A fitted model's guesses for real and hypothetical materials.

- In2Ga6SiGe3S4 (P63), Co on Ga's site: ML-r2SCAN with HSE06 band edges (remark: further charges may be stable) transition level ε(+/0) measured down from the CBM 1.1 eV
- AgZn2InSe4 (I-42m, No. 121), In-on-Zn antisite defect (In_Zn): ML-hybrid DFT (HSE06) (remark: further charges may be stable) transition level ε(+/0) measured down from the CBM 0.0 eV
- SrCd3(CO3)4 (R32, No. 155), Br on the O site (Br_O): ML-r2SCAN with HSE06 band edges (remark: further charges may be stable) transition level ε(+/0) measured down from the CBM 1.5 eV
- Cu2CdGeSe3S (Cm, No. 8), Mg on the Cu site (Mg_Cu): ML-hybrid DFT (HSE06) (remark: further charges may be stable) transition level ε(+/0) measured down from the CBM 0.0 eV
- GeS2 (I41/acd), Br on S's site: ML-r2SCAN+rVV10 with HSE06 band edges (remark: further charges may be stable) transition level ε(+/0) measured down from the CBM 1.3 eV
- AgZn3InS5 (P1, No. 1), Y on the Zn site (Y_Zn): ML-r2SCAN with HSE06 band edges (remark: further charges may be stable) transition level ε(+/0) measured down from the CBM 0.0 eV
- MgHgCd2Se4 (I-42m, No. 121), Dy on the Cd site (Dy_Cd): ML-r2SCAN+rVV10 with HSE06 band edges (remark: further charges may be stable; 4f levels left out) transition level ε(+/0) measured down from the CBM 0.0 eV
- chalcopyrite MgSiSb2, Si-on-Mg antisite defect (Si_Mg): ML-DD-RSH-CAM (remark: further charges may be stable) transition level ε(+/0) measured down from the CBM 0.5 eV
- Ba2LaNpO6 (Fm-3m), N on O's site: ML-r2SCAN with HSE06 band edges (remark: further charges may be stable) transition level ε(+/0) measured down from the CBM 2.3 eV
- ZnSiAs2 (I-42d, No. 122), As-on-Si antisite defect (As_Si): ML-hybrid DFT (HSE06) (remark: further charges may be stable) transition level ε(+/0) measured down from the CBM 0.7 eV
- Hf3O3N2 (Cmcm), Cl on O's site: ML-hybrid DFT (HSE06) (remark: further charges may be stable) transition level ε(+/0) measured down from the CBM 0.8 eV
- MgZnSe2 (Pna2_1, No. 33), F on the Se site (F_Se): ML-hybrid DFT (HSE06) (remark: further charges may be stable) transition level ε(+/0) measured down from the CBM 0.6 eV
- BaMgSbF (P4/nmm, No. 129), missing Sb atom (v_Sb): ML-r2SCAN+rVV10 with HSE06 band edges (remark: further charges may be stable) transition level ε(+/0) measured down from the CBM 0.1 eV
- ZnTiO3 (R-3c), Al on Zn's site: ML-DD-RSH-CAM (remark: further charges may be stable) transition level ε(+/0) measured down from the CBM 0.5 eV
- Ag2Ga2SeS3 (C2, No. 5), vanadium on the Ga site: ML-hybrid DFT (HSE06) (remark: further charges may be stable) transition level ε(+/0) measured down from the CBM 1.6 eV
- ZnIn2Te4 (P4/nbm, No. 125), missing Zn atom (v_Zn): ML-r2SCAN+rVV10 with HSE06 band edges (remark: further charges may be stable) transition level ε(+/0) measured down from the CBM 1.5 eV
- Li2CN2 (I4/mmm, No. 139), Cu on the Li site (Cu_Li): ML-hybrid DFT (HSE06) (remark: further charges may be stable) transition level ε(+/0) measured down from the CBM 3.9 eV
- CaGeO3 (Pnma, No. 62), La on the Ca site (La_Ca): ML-r2SCAN with HSE06 band edges (remark: further charges may be stable) transition level ε(+/0) measured down from the CBM 0.0 eV
- Cd2GeSiP4 (I-4), Sm on Cd's site: ML-r2SCAN with HSE06 band edges (remark: further charges may be stable; 4f levels left out) transition level ε(+/0) measured down from the CBM 0.3 eV
- Sr2V2O7 (C2/m, No. 12), H at an interstitial site (H_i): ML-hybrid DFT (HSE06) (remark: further charges may be stable) transition level ε(+/0) measured down from the CBM 1.7 eV
- CaRbSbTe3 (P2_1/m, No. 11), Sb-on-Ca antisite defect (Sb_Ca): ML-r2SCAN+rVV10 with HSE06 band edges (remark: further charges may be stable) transition level ε(+/0) measured down from the CBM 0.6 eV
- LiGaW2O8 (P2/c), N on O's site: ML-r2SCAN with HSE06 band edges (remark: further charges may be stable) transition level ε(+/0) measured down from the CBM 2.9 eV
- Hg4BeSe5 (I-4, No. 82), H at an interstitial site (H_i): ML-DD-RSH-CAM (remark: further charges may be stable) transition level ε(+/0) measured down from the CBM 0.0 eV
- RuMo2Se4 (P-1), Cl on Se's site: ML-hybrid DFT (HSE06) (remark: further charges may be stable) transition level ε(+/0) measured down from the CBM 0.0 eV